Machine-learning estimates, not calculations

* FeNi(100) deposited on KCl(110): ML-predicted r2SCAN+rVV10 (remark: this method failed a lab check: work of separation) work of separation 0.68 J/m²